- GeSe2 (Pbca), (001) surface: ML-r²SCAN+rVV10 estimated forbidden gap width at the crystal surface 1.41 eV